Task: estimate the ML-r²SCAN+rVV10 result for the (0001) surface of Pt2Ag3 (R-3m).
Answer: surface energy 1.27 J/m2

Q: What does ML-r2SCAN give for the (115) surface plane of yttrium iridium boride (YIr₂B₂) (Fddd, No. 70)?
A: The surface energy is 1.81 J/m2.

Task: estimate the ML-r2SCAN result for the ZrGeSi(001) surface (I4₁/amd, No. 141).
Answer: surface energy 1.35 J/m2

Q: What does ML-r2SCAN give for the (100) surface of Sn3N2 (Ia-3)?
A: The surface energy is 0.53 J/m2.

Q: What does ML-r²SCAN+rVV10 give for the (112̄6) surface plane of tin telluride (Sn₃Te₄) (R3̄m, No. 166)?
A: The surface energy is 0.37 J/m2.

Q: What does ML-r²SCAN+rVV10 give for the (100) surface plane of nickel thallium nitride (Ni₃TlN) (Pm3̄m, No. 221)?
A: The surface energy is 1.41 J/m2.

Q: What does ML-r²SCAN+rVV10 give for the (111) surface plane of erbium mercury sulfide (Er₂HgS₄) (Fd3̄m, No. 227)?
A: The surface energy is 0.82 J/m2.

Task: estimate the ML-r2SCAN result for the (30-1) surface of Dy5Ba2 (C2/c).
Answer: surface energy 0.65 J/m2